- Pm-3m CsCl(110) on F-43m CdTe(111)B: ML-r2SCAN+rVV10 (remark: this method failed a lab check) work of separation 0.37 J/m²
- I-43m Li3NbO4(100)/4H SiC(10-10): ML-r2SCAN+rVV10 (remark: this method failed a lab check) work of separation 1.44 J/m²
- P6/mmm LaGa2(10-11)/R-3m NaHF2(01-12): ML-r2SCAN+rVV10 (remark: this method failed a lab check) work of separation 0.46 J/m²
- Pm-3m Ba3SnO(110)/Im-3m Nb(100): ML-r2SCAN+rVV10 (remark: this method failed a lab check) work of separation 1.15 J/m²
- R-3c Zr3O(10-11)/P6_3/mcm Hf5Ge3(10-10): ML-r2SCAN+rVV10 (remark: this method failed a lab check) work of separation 3.56 J/m²
- P4mm PbTiO3(100)/P-3m1 SrMg2Bi2(0001): ML-r2SCAN+rVV10 (remark: this method failed a lab check) work of separation 1.27 J/m²
- Pm-3m TmIn3(100) on P41212 TeO2(100): ML-r2SCAN+rVV10 (remark: this method failed a lab check) work of separation 2.94 J/m²
- P2_12_12_1 BeO2H2(001)/P-4m2 InGaSb2(100) [zincblende (110)]: ML-r2SCAN+rVV10 (remark: this method failed a lab check) work of separation 0.40 J/m²
- P-3m1 CaMg2Sb2(10-11)/R-3m RbLuSe2(0001): ML-r2SCAN+rVV10 (remark: this method failed a lab check) work of separation 0.22 J/m²
- C2/m In2Si2O7(110)/Fm-3m MgO(100), coincidence cell 2: ML-r2SCAN+rVV10 (remark: this method failed a lab check) work of separation 1.00 J/m²
- I4_1md NbP(001)/F-43m CdTe(110): ML-r2SCAN+rVV10 (remark: this method failed a lab check) work of separation 2.10 J/m²
- Fm-3m Ar(100)/I4/mmm Sr2TiO4(001): ML-r2SCAN+rVV10 (remark: this method failed a lab check) work of separation 0.15 J/m²
- P-3m1 SrMg2N2(0001) on P63/mmc MoTe2(0001): ML-r2SCAN+rVV10 (remark: this method failed a lab check) work of separation 0.53 J/m²
- Cmce P(010)/P-3m1 CaZn2P2(0001): ML-r2SCAN+rVV10 (remark: this method failed a lab check) work of separation 0.53 J/m²
- R-3m LiPb(10-11)/Pm-3m YZn(110): ML-r2SCAN+rVV10 (remark: this method failed a lab check) work of separation 1.60 J/m²
- Fd-3m LaMg2(110)/Fd-3m Si(110): ML-r2SCAN+rVV10 (remark: this method failed a lab check) work of separation 2.60 J/m²
- Pnma Ni2Si(001) on Fm-3m HfO2(110): ML-r2SCAN+rVV10 (remark: this method failed a lab check) work of separation 2.01 J/m²
- I4/mmm TaNi2(001)/R-3m KYS2(0001): ML-r2SCAN+rVV10 (remark: this method failed a lab check) work of separation 0.33 J/m²
- F-43m CdS(110) on P63mc ZnO(11-20), fit 2: ML-r2SCAN+rVV10 (remark: this method failed a lab check) work of separation 0.77 J/m²
- Cmcm SrSn(010)/P3_121 Te(10-10): ML-r2SCAN+rVV10 (remark: this method failed a lab check) work of separation 1.10 J/m²
- Cmcm ZrGe2(010)/Fm-3m Na2S(111): ML-r2SCAN+rVV10 (remark: this method failed a lab check) work of separation 0.61 J/m²
- Pm-3m TiTc(100)/Fm-3m Al(100): ML-r2SCAN+rVV10 (remark: this method failed a lab check) work of separation 5.20 J/m²
- Fm-3m Co2FeGa(111) on Fd-3m LiZn(100): ML-r2SCAN+rVV10 (remark: this method failed a lab check) work of separation 3.14 J/m²
- Ccce AuSn4(001) on I41/amd Sn(100): ML-r2SCAN+rVV10 (remark: this method failed a lab check) work of separation 1.01 J/m²